{"compound": "Sb(0001) on HfC(001) (rock salt structure)", "method": "ML-r2SCAN+rVV10", "remark": "this method failed a lab check", "work of interfacial separation per unit area [J m⁻²]": 0.70}
{"compound": "Sb(0001) on V2C(111) (ζ-Fe2N structure)", "method": "ML-r2SCAN+rVV10", "remark": "this method failed a lab check", "work of interfacial separation per unit area [J m⁻²]": 1.96}
{"compound": "molybdenum (110) in contact with Ca-terminated calcium stannate (010)", "method": "ML-r2SCAN+rVV10", "remark": "this method failed a lab check", "work of interfacial separation per unit area [J m⁻²]": 1.35}
{"compound": "AgMg (110) in contact with aluminum fluoride (11−20)", "method": "ML-r2SCAN+rVV10", "remark": "this method failed a lab check", "work of interfacial separation per unit area [J m⁻²]": 0.48}
{"compound": "AgMg (110) in contact with tungsten carbide-structured tantalum nitride (10−10)", "method": "ML-r2SCAN+rVV10", "remark": "this method failed a lab check", "work of interfacial separation per unit area [J m⁻²]": 1.64}
{"compound": "AgMg (110) in contact with rock salt-structured tantalum nitride (001)", "method": "ML-r2SCAN+rVV10", "remark": "this method failed a lab check", "work of interfacial separation per unit area [J m⁻²]": 1.75}
{"compound": "palladium (001) in contact with strontium hafnate (001)", "method": "ML-r2SCAN+rVV10", "remark": "this method failed a lab check", "work of interfacial separation per unit area [J m⁻²]": 1.49}
{"compound": "gold (111) in contact with zinc tungstate (010)", "method": "ML-r2SCAN+rVV10", "remark": "this method failed a lab check", "work of interfacial separation per unit area [J m⁻²]": 0.60}
{"compound": "Bi(0001) on NaCl(001) (rock salt structure)", "method": "ML-r2SCAN+rVV10", "remark": "this method failed a lab check", "work of interfacial separation per unit area [J m⁻²]": 0.21}
{"compound": "zinc (0001) in contact with Al-terminated Nb₂AlC (0001)", "method": "ML-r2SCAN+rVV10", "remark": "this method failed a lab check", "work of interfacial separation per unit area [J m⁻²]": 2.03}
{"compound": "nickel (001) in contact with strontium molybdate(IV) (110)", "method": "ML-r2SCAN+rVV10", "remark": "this method failed a lab check", "work of interfacial separation per unit area [J m⁻²]": 2.33}
{"compound": "cobalt aluminide (110) in contact with rhenium trioxide (110)", "method": "ML-r2SCAN+rVV10", "remark": "this method failed a lab check", "work of interfacial separation per unit area [J m⁻²]": 1.57}
{"compound": "copper (111) in contact with potassium bromide (110)", "method": "ML-r2SCAN+rVV10", "remark": "this method failed a lab check", "work of interfacial separation per unit area [J m⁻²]": 0.47}
{"compound": "rhenium (0001) in contact with niobium disilicide (0001)", "method": "ML-r2SCAN+rVV10", "remark": "this method failed a lab check", "work of interfacial separation per unit area [J m⁻²]": 5.14}
{"compound": "silver (001) in contact with rhenium diboride (10−10)", "method": "ML-r2SCAN+rVV10", "remark": "this method failed a lab check", "work of interfacial separation per unit area [J m⁻²]": 2.72}
{"compound": "scandium trialuminide (111) in contact with Ta-terminated tungsten carbide-structured tantalum nitride (0001)", "method": "ML-r2SCAN+rVV10", "remark": "this method failed a lab check", "work of interfacial separation per unit area [J m⁻²]": 4.27}